According to ML-r²SCAN, Ba3Mg2Be6ZnF24 in P21 has an effective mass of holes of 31.0 m0.